{"compound": "Ba2La12Al5Ga5Ag6", "space_group": "C2", "method": "ML-r²SCAN", "free-carrier plasma frequency [eV]": 1.5}
{"compound": "Pr(AsO3)3·2H2O", "space_group": "P212121", "method": "ML-HSE06", "remark": "4f levels left out", "predicted band gap [eV]": 5.7}
{"compound": "Nb3Hg2K2O10(0 0 1) surface", "space_group": "No. 139", "method": "ML-r2SCAN+rVV10", "electron work function [eV]": 4.7}
{"compound": "corundum-structured In2O3(01−12) with a TiAl(101) overlayer", "method": "ML-r2SCAN+rVV10 with HSE06 band edges", "Schottky barrier height for electrons [eV]": -0.7}
{"compound": "Li3SbSe2S2", "space_group": "C2", "system": "Sn on Sb's site, in the growth that favours it most", "method": "ML-r2SCAN+rVV10 with HSE06 band edges", "remark": "further charges may be stable", "ΔHf (EF = E_VBM + Eg/2) [eV]": 0.6}
{"compound": "Fe5PdPt3", "space_group": "I4/mmm", "method": "ML-r²SCAN", "shear modulus [GPa]": 69}
{"compound": "Cu2IrSn", "space_group": "P4/mmm", "method": "ML-r²SCAN", "bulk modulus B [GPa]": 178}
{"compound": "Pm-3m HoHg(100) on Pna21 BeSiN2(100)", "method": "ML-r2SCAN+rVV10 with HSE06 band edges", "remark": "this method failed a lab check; 4f levels left out", "Schottky barrier height for electrons [eV]": 3.1}